Machine-learning estimates, not calculations

Within ML-estimated HSE06, Ba on W's site next to Sn on W's site in 2H-WSe2 (P63/mmc) (remark: shallow levels aren't counted) is found to have a (+1/0) level relative to the valence band maximum of 0.07 eV.

The S(As)-C(i) associate in zinc blende AlAs (F-43m) was studied in estimated HSE06 (remark: shallow levels aren't counted), where its (+1/0) level relative to the valence band maximum equals 0.92 eV.

The La(Ti)-Re(Ti) associate in rutile TiO2 was studied in ML-estimated HSE06 (remark: shallow levels aren't counted), where its (+1/0) level relative to the valence band maximum equals 2.52 eV.

The As(Si)-La(C) associate in 4H-SiC was studied in ML-estimated HSE06 (remark: shallow levels aren't counted), where its (+1/0) level relative to the valence band maximum equals 1.59 eV.

The N(O)-C(i) associate in hexagonal La2O3 was studied in surrogate HSE06 (remark: shallow levels aren't counted), where its (-1/-3) level relative to the valence band maximum equals 4.12 eV.

The Sr(Zr)-W(Zr) associate in m-ZrO2 was studied in surrogate HSE06 (remark: shallow levels aren't counted), where its acceptor ionization energy (0/-1) equals 3.4 eV.

Within estimated HSE06, the Si(Al)-Ni(i) associate in corundum (Al2O3) (remark: shallow levels aren't counted) is found to have a (+1/-1) level relative to the valence band maximum of 6.41 eV.

Within surrogate HSE06, the Sn(Si)-V(Si) associate in sinoite (Si2N2O) (remark: shallow levels aren't counted) is found to have a (-2/-3) level relative to the valence band maximum of 4 eV.